ML-r²SCAN gives IrSb on amorphous HfO2 with 4.5 O/nm² between them (remark: a learned potential made the glass; this method failed a lab check) an effective work function of 5.3 eV.
ML-r²SCAN gives HfLu on amorphous ZrO2 with 4.5 O/nm² between them (remark: a learned potential made the glass; this method failed a lab check) an effective work function of 3.5 eV.
ML-r²SCAN gives a Pt3Ti/a-SiO2 gate stack (remark: a learned potential made the glass; this method failed a lab check) an effective work function of 4.7 eV.
ML-r²SCAN gives a Pt3Ca/a-SiO2 gate stack (remark: a learned potential made the glass; this method failed a lab check) an effective work function of 3.5 eV.
ML-r²SCAN gives a crystalline HfVN2/a-Al2O3 gate stack, with 4.5 O/nm² at the interface (remark: a learned potential made the glass; this method failed a lab check) an effective work function of 4.7 eV.
ML-r²SCAN gives a CaZr/a-ZrO2 gate stack (remark: a learned potential made the glass; this method failed a lab check) an effective work function of 3.6 eV.
ML-r²SCAN predicts that crystalline PtVN2 on amorphous HfSiO4 with 7 O/nm² between them (remark: a learned potential made the glass; this method failed a lab check) has an effective work function of 6.0 eV.
ML-r²SCAN gives Y3Ni on amorphous Al2O3 (remark: a learned potential made the glass; this method failed a lab check) an effective work function of 3.4 eV.